Estimated by a model fitted to DFT

crystal; space group; system; functional; remark; result
baddeleyite (ZrO2); -; Ba_Zr–Cu_i complex; ML-DFT-HSE06; shallow levels aren't counted; acceptor level (−1/0) above Ev 2.72 eV
baddeleyite-type HfO2; -; C_Hf–Fe_Hf complex; ML-predicted DFT-HSE06; shallow levels aren't counted; triple donor level (+2/+3) above Ev 0.2 eV
beta-SiC; -; pair made of C on the Si site and substitutional vanadium on the C site; ML-predicted DFT-HSE06; shallow levels aren't counted; donor level (0/+1) above Ev 1.5 eV
wurtzite GaN; P6_3mc, No. 186; W_Ga–F_i complex; ML-DFT-HSE06; shallow levels aren't counted; double donor level (+1/+2) above Ev 1.62 eV